Machine-learning estimates, not calculations

ML-estimated HSE06 run on wurtzite GaN, As on the Ga sublattice with Sc substituting for Ga as its nearest neighbour finished: fixed-charge binding energy for As_Ga(+2) + Sc_Ga(0) → As_Ga–Sc_Ga(+2) = 0.13 eV